Estimates from a network trained on simulations for known or invented materials (not simulated directly).

We ran ML-hybrid DFT (HSE06) on a-GeSbTe (atomic ratio Ge:Sb:Te = 15:5:80) (remark: a learned potential made the glass) and found that its predicted bandgap without tail states is 1.20 eV. We ran ML-DFT (r2SCAN) on a (100)-oriented tetragonal O8SiV4 surface in I-4, no. 82 and found that its surface energy per unit area is 1.25 J/m^2. We ran ML-DFT (r2SCAN) on monoclinic MgO4S in Cm, no. 8 and found that its predicted band gap E_g is 6.23 eV. We ran ML-hybrid DFT (HSE06) on a vacant oxygen site (Vac_{O}) in monoclinic Nb2O8ZnZr in P2, no. 3 (remark: further charges may be stable) and found that its (+/0) defect level above the top of the valence band is 3.84 eV.